Neural-network predictions for materials that may not exist (not simulated directly).

ML-r2SCAN meta-GGA predicts that a (015)-oriented surface of HfZr₇Sc₂Ir intermetallic in Amm2, no. 38 has a meta-GGA (r2SCAN) adsorption energy for *F of -3.2 eV.
ML-HSE06 hybrid DFT gives InGa2As3 in Cc a clamped-ion dielectric permittivity ε(∞) of 11.